To the reader: each result here is what a machine-learned model estimates the named functional would give, not a calculation or measurement. Some random noise has been added.

The segregation energy (final minus initial energy as the dopant leaves the semiconductor interior for the best interface site) obtained with ML-r2SCAN for Pd at an interstitial site at the interface of Ge(111) with an overlayer of ScIr<sub>2</sub> (remark: an idealized interface) is -2.1 eV.
For the complex formed when the Ag_i defect joins a vacancy with four Te on neighbouring lattice sites in Ge (remark: all defects neutral), the incremental interstitial binding energy at the ML-HSE06 level of theory is 1.2 eV.
Evaluating the segregation energy per atom (most stable interface position minus a position inside the semiconductor) for an extra O atom between lattice sites at the buried interface of LaIr<sub>2</sub>-covered SiGe(001) (remark: an idealized interface) with ML-r2SCAN gives -2.4 eV.
We consider the W(110)/HfC(001) (rock salt structure) stack with 3.5 atoms/nm² of N between the layers (remark: this method has passed no lab check, and failed one on pairs that react), for which the ML-r2SCAN+rVV10 relaxed separation energy per unit area is about 3.2 J/m2.
Property: relaxed work of separation (impurity left on the energetically preferred surface); system: the Ni(111)/Si<sub>3</sub>N<sub>4</sub>(0001) (α-silicon nitride structure) interface with Mn impurities at 9.6e14 cm⁻² (remark: not checked against measurements); ML-r2SCAN value: about 2.9 J/m2.
Result for Mg on a host lattice site located at the SiGe(001)/Pt<sub>3</sub>Si boundary (remark: an idealized interface), ML-r2SCAN level, segregation energy per atom (most stable interface position minus a position inside the semiconductor): about -2.00 eV.
In this work, the minimum segregation energy (interface minus semiconductor interior, at the most favourable site) for an interstitial Hf atom at the plane of contact between CaGe (CrB type) and Si(110) (remark: an idealized interface) at the ML-r2SCAN level is -1.0 eV.
Note that the ML-r2SCAN separation energy per unit area (after relaxation, impurity kept on the side that minimizes the energy) for an overlayer of Ag(001) on WO<sub>2</sub>(111) (tugarinovite structure) with F at 2.7 atoms per nm² at the buried interface (remark: not checked against measurements) is about 0.6 J/m2.
ML-HSE06 puts the total binding energy (neutral cluster relative to all its separate neutral parts, positive if bound) for the dopant-decorated vacancy Mg3GaV in diamond cubic Si (Fd-3m) at 6.1 eV.
ML-r2SCAN puts the relaxed separation work (lower of the values for leaving the impurity on the film or on the substrate) for the RuAl(110)/TaB(111) (CrB structure) boundary decorated with an amount of C equivalent to 0.75 ML (remark: not checked against measurements) at 2.6 J/m2.
For Sc on Si's site next to Zn on Si's site in diamond cubic Si (Fd-3m), ML-HSE06 gives the complex binding energy for neutral defects (> 0 is attractive) as 1.4 eV.
[ML-HSE06] The pairing energy (neutral defects, positive if bound) for the complex formed by the Mn interstitial and a P dopant on a Ge site in zinc-blende GeSi (F-43m, ordered alloy phase) is 0.6 eV.
If you need the pair binding energy (neutral defects, > 0 is attractive) for Co on Si's site next to Sr on Si's site in diamond cubic Si (Fd-3m), ML-HSE06 gives about 1.60 eV.
Modelling a vacancy of As next to Sb on B's site in cubic BAs (F-43m) with ML-HSE06, one finds that the E_bind (isolated defects minus complex) for neutral pair from neutral constituents is about 4.9 eV.
For an interstitial vanadium atom at the Ge(001) face beneath a layer of Hf (remark: an idealized interface), ML-r2SCAN gives the interface segregation energy as -3.2 eV.
[ML-r2SCAN] The solute segregation energy (energy with the dopant at its preferred interface site less that with it in the semiconductor) for a single Cl interstitial at the Ge(001) face beneath a layer of MoSi<sub>2</sub> (remark: an idealized interface) is -2.45 eV.
